Neural-network predictions.

Calculations on Cs7Ba2CuN4 in Imm2 with ML-HSE06 yield an estimated band-gap energy of 0.6 eV.
With ML-HSE06, we obtain for tetragonal Cr4Nb5O18 in #102 an estimated band-gap energy of 0.9 eV.
Calculations on hexagonal S3SiSn in #193 with ML-HSE06 yield an estimated band-gap energy of 1.4 eV.
Calculations on triclinic C10H20CuN2O4 in #1 with ML-HSE06 yield an estimated band-gap energy of 4.0 eV.